Predictions of a model fitted to DFT for possibly hypothetical materials (not first-principles results).

| Compound | Symmetry | Method | ΔE_f [eV/atom] |
|---|---|---|---|
| GaPoBr | P3m1, trigonal | ML-HSE06+D3 | -0.51 |
| MgZnCd2S4 | Pmmm, orthorhombic | ML-HSE06+D3 | -0.95 |
| Y3Pt3C4Se | Pm | ML-r2SCAN+rVV10 | -0.78 |
| La2Mn9 | Cmcm, orthorhombic | ML-r2SCAN meta-GGA | 0.03 |
| Cs4RbCuO2Se | P-1, triclinic | ML-r2SCAN+rVV10 | -1.20 |
| Y4Ir2S5O5 | Pm, monoclinic | ML-r2SCAN meta-GGA | -2.39 |
| La3AuPt3 | C2/m, monoclinic | ML-r2SCAN meta-GGA | -1.15 |
| GeSi8C9 | I-4m2 | ML-r2SCAN+rVV10 | -0.24 |
| In3N2 | P-3m1, trigonal | ML-r2SCAN+rVV10 | 0.01 |
| Tl2PdAu | Cmmm, orthorhombic | ML-r2SCAN+rVV10 | -0.13 |
| C16H14N2O3S | P-1 | ML-r2SCAN+rVV10 | -0.13 |
| Ca2Y5TiGe5C2 | Amm2, orthorhombic | ML-r2SCAN meta-GGA | -0.77 |
| Sr3Th4U2Ti3N12 | C2/m, monoclinic | ML-DFT (PBEsol) | -1.49 |
| Ca2PdAu3 | Pmm2, orthorhombic | ML-r2SCAN meta-GGA | -0.73 |
| C16H26Co2O4P2 | P-1 | ML-r2SCAN meta-GGA | -0.25 |
| La5In5P3S3O24 | P-6m2 | ML-r2SCAN meta-GGA | -2.52 |
| Ca2Au5Al2 | P4/mmm, tetragonal | ML-r2SCAN meta-GGA | -0.62 |
| TiTa2P2Ni14S | I4mm, tetragonal | ML-r2SCAN meta-GGA | -0.45 |
| ZnSc2S4 | P63mc, hexagonal | ML-r2SCAN+rVV10 | -1.84 |
| BaGa2N2 | I4/mmm | ML-r2SCAN meta-GGA | -0.52 |
| Cu5InSi | P4/mmm, tetragonal | ML-r2SCAN meta-GGA | 0.00 |
| K2Cd3GeAs4 | P-3m1, trigonal | ML-r2SCAN meta-GGA | -0.36 |
| Li2ScGeAs5Se11 | Cc, monoclinic | ML-HSE06+D3 | -0.53 |
| Li10Mg4O9 | P42/nmc, tetragonal | ML-HSE06 hybrid DFT | -2.17 |
| Zr3Cu2Tl2 | Cmmm, orthorhombic | ML-r2SCAN meta-GGA | -0.14 |
| Ta9Zn2HgPt12 | P4/mbm, tetragonal | ML-r2SCAN meta-GGA | -0.62 |
| RaPt6Ga4 | P-6m2, hexagonal | ML-r2SCAN meta-GGA | -0.72 |
| Ba2Sr5MoAs4 | I-42d, tetragonal | ML-r2SCAN+rVV10 | -0.96 |
| Lu8Zr5O22 | Amm2, orthorhombic | ML-r2SCAN meta-GGA | -3.79 |
| Mg2BaO3 | Immm, orthorhombic | ML-HSE06 hybrid DFT | -2.66 |
| Li2Cu2US4 | C2/m | ML-r2SCAN meta-GGA | -1.24 |
| Ba5ZnGa2 | Pmm2 | ML-r2SCAN meta-GGA | -0.26 |